# Machine-learning estimates

We ran an ML model of a dielectric-dependent hybrid + spin-orbit coupling on the junction between β-Al0.25In0.5Ga1.25O3 and β-(AlxGa1−x)2O3 (x = 0.75), pseudomorphic on β-Al0.25Ga1.75O3(−201) (remark: this method failed a lab check) and found that its valence band lineup (β-Al0.25In0.5Ga1.25O3 measured from β-Al1.5Ga0.5O3) is 0.8 eV.